About these data: all values are estimated by a machine-learned model of the named method and are neither calculated nor measured. Some random noise has been added.

ML-predicted HSE06 association energy (positive means attraction) for neutral defects for the titanium-chromium pair (Ti_i–Cr_i) in alpha-aluminum oxide (R-3c, #167): 0.48 eV.
The predicted pairing energy (isolated defects minus complex) for neutral pair from neutral constituents for Bi on Ga's site next to interstitial B in zinc-blende GaP (F-43m), using ML-predicted HSE06, is 1.6 eV.
For interstitial H next to interstitial Na in 3C-SiC (F-43m), the E_bind (neutral pair from neutral constituents, positive means attraction) expected from ML-predicted HSE06 is 1.97 eV.
Within the ML-predicted HSE06 approximation, the pairing energy (neutral defects, positive if bound) for V_N–Se_N in wurtzite AlN takes the value about 1.6 eV.
For the E_b for neutral defects (isolated defects minus complex) of a nearest-neighbor Na_Si–Hᵢ pair in β-trisilicon tetranitride, ML-predicted HSE06 yields about 4.8 eV.
The short answer is that the ML-predicted HSE06 neutral-pair binding energy for 1L MoS$_{2}$ with an adsorbed B atom sitting right next to P occupying one Mo site is 4.95 eV.
For the pair binding energy (energy of the isolated neutral defects minus that of the neutral pair) for substitutional Be on the Mo site and substitutional Cl on the S site side by side in 1L MoS$_{2}$, the ML-predicted HSE06 value is 2.6 eV.
Estimated binding energy (positive if they attract) (between neutral defects) for the antimony–tungsten complex (Sb(O)–W(i)) in rhombohedral LAO (R-3c) (ML-predicted HSE06): 4.71 eV.
Next is a calcium atom occupying a strontium lattice site adjacent to a molybdenum interstitial in tetragonal strontium titanate (I4/mcm), where ML-predicted HSE06 puts the binding energy (positive = bound) for neutral defects at 1.82 eV.
The binding energy of the complex (energy cost of separating the pair) for neutral defects obtained with ML-predicted HSE06 for Ba on Sr's site next to Sb on O's site in tetragonal SrTiO3 (I4/mcm) is about 0.1 eV.
The table lists the ML-predicted HSE06 pairing energy (neutral pair from neutral constituents, positive = bound) for an Ag(Al)-Ag(i) pair in B3 aluminium arsenide as 1.9 eV.
The ML-predicted HSE06 number for the pair binding energy for neutral defects (energy released on pairing) of a selenium–nitrogen defect pair (Se_Sb–N_Sb) in zinc-blende GaSb is 0.5 eV.
The ML-predicted HSE06 binding energy Eb (energy released on pairing) for neutral pair from neutral constituents for the F–Al complex (F_i–Al_i) in fluorite CeO2 is 2.65 eV.
